{"formula": "tetragonal ordered Mg₀.₅Zn₀.₅SnAs₂", "sg": "I4̄", "case": "Cr-on-Mg substitution", "xc": "ML-r2SCAN+rVV10 with HSE06 band edges", "remark": "further charges may be stable", "(-1/0) CTL above the VBM [eV]": 0.94}
{"formula": "orthorhombic ScAuBaS₃", "sg": "Cmcm", "case": "Au-on-Sc antisite", "xc": "ML-hybrid DFT (HSE06)", "remark": "further charges may be stable", "(-1/0) CTL above the VBM [eV]": 0.19}